Estimates for ideal, clean interfaces

When TmTl(111) [Pm3̄m] with a HoTl(111) [Pm3̄m] overlayer is calculated with ML-predicted r2SCAN+rVV10, the W_sep is 2.41 J m⁻².
We ran ML-predicted r2SCAN+rVV10 on Co₂MnGe(100) [Fm3̄m] with a RuO₂(101) [P4₂/mnm] overlayer and found that its W_sep is 3.24 J m⁻².
When Ag₃PS₄(100) [Pmn2₁] with a W(110) [Im3̄m] overlayer is calculated with ML-predicted r2SCAN+rVV10 (remark: this method failed a lab check: work of separation), the W_sep is 2.61 J m⁻².
We ran ML-predicted r2SCAN+rVV10 on SnSb₂Te₄(0001) [R3̄m] with a Ni₂Si(101) [Pnma] overlayer (remark: this method failed a lab check: work of separation) and found that its W_sep is 1.28 J m⁻².